Output of a DFT surrogate.

strontium scandium nitride Sr₃Sc₂N₄ (space group C2/c, No. 15), scandium-on-strontium antisite defect (ScSr) / ML-DD-RSH-CAM (remark: further charges may be stable) / (-/0) charge transition level above the VBM: 3.2 eV